Surrogate-model predictions for real and hypothetical materials (not first-principles results):

At the ML-r2SCAN meta-GGA level, the point defect v_Ga× in Ti₅Rh₆Ga (P4/mmm) (Ga-rich limit) shows a formation energy of 1.9 eV.

At the ML-r2SCAN+rVV10 level, the point defect v_Te× in MgGe₄Te₂ (R3̄m) (Te-rich limit) shows a formation energy of 2.4 eV.

At the ML-r2SCAN meta-GGA level, the point defect v_Ti× in Ti₄SiP (P4/mcc) (Ti-rich limit) shows a formation energy of 3.3 eV.

At the ML-r2SCAN meta-GGA level, the point defect v_C× in LiB₂C₅N (Amm2) (C-rich limit) shows a formation energy of 4.8 eV.

According to ML-r2SCAN meta-GGA, the point defect v_Pd× in Pd₂ZrAl (Fm3̄m) (Pd-rich limit) has a formation energy of 1.4 eV.

At the ML-r2SCAN meta-GGA level, the point defect v_O× in TlInCr₂O₈ (C2/m) (O-rich limit) shows a formation energy of 3.5 eV.

According to ML-r2SCAN+rVV10, the point defect v_S× in Ba₃MnU₂S₉ (P3̄m1) (S-rich limit) has a formation energy of 2.7 eV.

At the ML-r2SCAN meta-GGA level, a neutral Se vacancy in KLa2GaSe5 (I4/mcm) (Se-rich) shows a formation energy of 2.2 eV.

According to ML-r2SCAN meta-GGA, the point defect v_Mn× in MoMn₃S₆ (P6₃22) (Mn-rich limit) has a formation energy of 2.6 eV.

At the ML-r2SCAN meta-GGA level, the point defect v_Bi× in Ba₂Au₃Ga₄Bi (P4̄m2) (Bi-rich limit) shows a formation energy of 0.8 eV.

At the ML-r2SCAN meta-GGA level, the point defect v_Cu× in Cu₃NSe₂S₂ (Pmn2₁) (Cu-rich limit) shows a formation energy of 0.4 eV.

At the ML-r2SCAN meta-GGA level, the point defect v_Y× in YAu₂ (P6/mmm) (Y-rich limit) shows a formation energy of 3.3 eV.